Pt5SnP [P4/mmm] | ML-r²SCAN | intraband plasma frequency 3.92 eV